These calculated values have been blurred a little, so none is exact

{"compound": "monoclinic ZrO2", "system": "Y atom occupying a Zr lattice site next to a Sr atom occupying a Zr lattice site", "method": "approximate HSE", "remark": "the host may rearrange around Sr_Zr–Y_Zr(0); the host may rearrange around Sr_Zr(0)", "association energy (isolated defects minus complex) for Sr(Zr)^0 + Y(Zr)^0 ⇌ (Sr(Zr)-Y(Zr))^0 [eV]": 1.07}
{"compound": "α-Al2O3", "system": "Hf atom occupying an Al lattice site next to a C atom occupying an O lattice site", "method": "approximate HSE", "remark": "C_O–Hf_Al(-3) has rearranged away from the named sites; the host may rearrange around C_O–Hf_Al(-3)", "association energy (isolated defects minus complex) for C(O)^2- + Hf(Al)^- ⇌ (C(O)-Hf(Al))^3- [eV]": 0.47}